Properties predicted by machine learning (not calculations)

Task: estimate the ML-r²SCAN, quasi-harmonic to first order result for CaNb2Ga (space group F-43m).
Answer: mean linear thermal expansion at 300 K by r2SCAN 13.2 10⁻⁶/K

Q: What does ML-r²SCAN, quasi-harmonic to first order give for RhBO3 (space group R-3c)?
A: The mean linear thermal expansion at 300 K by r2SCAN is 4.3 10⁻⁶/K.

Q: What does ML-r²SCAN, quasi-harmonic to first order give for Zn2BeN2 (space group P6_3/mmc)?
A: The mean linear thermal expansion at 300 K by r2SCAN is 9.8 10⁻⁶/K.

Task: estimate the ML-r²SCAN+rVV10, quasi-harmonic to first order result for Ag2CdSiSe4 (space group Pmn2_1).
Answer: mean linear thermal expansion at 300 K by r2SCAN 6.6 10⁻⁶/K

Q: What does ML-r²SCAN give for LaCeScPN5 (space group Fmmm)?
A: The mean linear thermal expansion at 300 K is 8.4 ppm/K.

Task: estimate the ML-r²SCAN result for Li4SrSb2 (space group R-3m).
Answer: mean linear thermal expansion at 300 K 22.4 ppm/K

Task: estimate the ML-r²SCAN, quasi-harmonic to first order result for SrZr(GdO3)2 (space group R-3).
Answer: mean linear thermal expansion at 300 K by r2SCAN 7.1 10⁻⁶/K

Task: estimate the ML-r²SCAN, quasi-harmonic to first order result for ScB6 (scandium hexaboride) (space group Pm-3m).
Answer: mean linear thermal expansion at 300 K by r2SCAN 7.3 10⁻⁶/K

Q: What does ML-r²SCAN give for MnFe14Ge (space group P-6m2)?
A: The mean linear thermal expansion at 300 K is 13.6 ppm/K.

Q: What does ML-r²SCAN, quasi-harmonic to first order give for Ti2SiN (space group P6_3/mmc)?
A: The mean linear thermal expansion at 300 K by r2SCAN is 8.0 10⁻⁶/K.

Q: What does ML-r²SCAN+U give for CuPtO2 (space group R-3m)?
A: The mean linear thermal expansion at 300 K is 4.3 ppm/K.

Q: What does ML-r²SCAN give for Sr3Mn2O7 (space group C2/m)?
A: The mean linear thermal expansion at 300 K is 10.2 ppm/K.

Task: estimate the ML-r²SCAN, quasi-harmonic to first order result for Hf21Co3Sn14Ge2 (space group P4/mbm).
Answer: mean linear thermal expansion at 300 K by r2SCAN 9.3 10⁻⁶/K

Q: What does ML-r²SCAN, quasi-harmonic to first order give for BeSiAs2 (space group I-42d)?
A: The mean linear thermal expansion at 300 K by r2SCAN is 5.3 10⁻⁶/K.

Q: What does ML-r²SCAN, quasi-harmonic to first order give for Ba8Au3N (space group C222)?
A: The mean linear thermal expansion at 300 K by r2SCAN is 17.3 10⁻⁶/K.

Task: estimate the ML-r²SCAN result for Mg2InGa6 (space group Immm).
Answer: mean linear thermal expansion at 300 K 19.6 ppm/K

Q: What does ML-r²SCAN, quasi-harmonic to first order give for Ca2RhC2 (space group P4_2/m)?
A: The mean linear thermal expansion at 300 K by r2SCAN is 9.3 10⁻⁶/K.

Q: What does ML-r²SCAN give for YHf3N3 (space group P2_1/m)?
A: The mean linear thermal expansion at 300 K is 6.4 ppm/K.

Task: estimate the ML-r²SCAN+rVV10, quasi-harmonic to first order result for PbBr3 (space group C2/m).
Answer: mean linear thermal expansion at 300 K by r2SCAN 28.6 10⁻⁶/K

Q: What does ML-r²SCAN, quasi-harmonic to first order give for MnGa3 (space group Pmmm)?
A: The mean linear thermal expansion at 300 K by r2SCAN is 18.2 10⁻⁶/K.

Q: What does ML-r²SCAN, quasi-harmonic to first order give for V3Au (space group Pm-3n)?
A: The mean linear thermal expansion at 300 K by r2SCAN is 9.3 10⁻⁶/K.

Task: estimate the ML-r²SCAN, quasi-harmonic to first order result for SrCaAl4 (space group F-43m).
Answer: mean linear thermal expansion at 300 K by r2SCAN 16.1 10⁻⁶/K

Task: estimate the ML-r²SCAN result for ordered Ta0.5Nb0.5C (space group R3m).
Answer: mean linear thermal expansion at 300 K 4.7 ppm/K

Task: estimate the ML-r²SCAN result for Cu2HgSnS4 (space group I-42m).
Answer: mean linear thermal expansion at 300 K 9.8 ppm/K

Q: What does ML-r²SCAN, quasi-harmonic to first order give for CaPd2 (space group Fd-3m)?
A: The mean linear thermal expansion at 300 K by r2SCAN is 13.4 10⁻⁶/K.

Task: estimate the ML-r²SCAN result for Zr2ZnIn2Sn3O14 (space group Cmcm).
Answer: mean linear thermal expansion at 300 K 5.1 ppm/K

Task: estimate the ML-r²SCAN, quasi-harmonic to first order result for Ca3Ti2V4B2 (space group P-1).
Answer: mean linear thermal expansion at 300 K by r2SCAN 10.7 10⁻⁶/K

Q: What does ML-r²SCAN give for CaNb7O9 (space group P4/mmm)?
A: The mean linear thermal expansion at 300 K is 6.4 ppm/K.

Q: What does ML-r²SCAN give for ZnGa2AuN4 (space group C2/m)?
A: The mean linear thermal expansion at 300 K is 5.9 ppm/K.

Task: estimate the ML-r²SCAN, quasi-harmonic to first order result for La6Ge6H9N17 (space group Pnna).
Answer: mean linear thermal expansion at 300 K by r2SCAN 9.1 10⁻⁶/K

Q: What does ML-r²SCAN give for V6In3Ni6P16 (space group P4/mmm)?
A: The mean linear thermal expansion at 300 K is 9.8 ppm/K.

Q: What does ML-r²SCAN, quasi-harmonic to first order give for CrRh2Te4 (space group C2/m)?
A: The mean linear thermal expansion at 300 K by r2SCAN is 13.1 10⁻⁶/K.